Surrogate-model predictions

compound  symmetry  system  functional  result
ZrO2  -  interstitially diffusing Ni carrying total charge +1, monoclinic  ML-predicted r2SCAN  rate-limiting migration barrier 2.5 eV
SiC  P63mc  Fe migration by the vacancy mechanism, 4H, on Si's site, paired with a vacancy of Si, charge +2  ML-predicted r2SCAN  energy barrier for diffusion (excluding formation) 5.65 eV
GeO2  P3121  As migration by the interstitial mechanism, α-quartz, charge +1  estimated HSE06  long-range migration barrier 0.94 eV
TiO2  -  Ca_Ti + V_Ti complex in the -6 charge state, anatase  ML-r2SCAN  rate-limiting migration barrier 2.13 eV
α-Al2O3  -  vacancy-mediated I_O (V_O partner) [-1]  ML-predicted HSE06  hopping barrier for long-range diffusion 5.23 eV
ZrSiO4  I41/amd  Sb migration by the interstitial mechanism, zircon-type, charge +3  ML-estimated HSE06  migration barrier 1.55 eV